formula & symmetry & system & method & remark & result \\
\hline
P21/c Sr2B2O5(101) on Pnma ZrPtGe(100), fit 2 & - & - & ML-r2SCAN+rVV10 & this method failed a lab check & ideal work of separation 1.76 J/m2 \\
CdF$_6$InLi & P4$_2$nm & S$_{\mathrm{F}}$ defect, Δμ at the growth limit of lowest defect ΔH$_f$ & ML-r2SCAN with HSE06 band edges & further charges may be stable & defect formation energy with E$_F$ halfway between the VBM and CBM 2.26 eV \\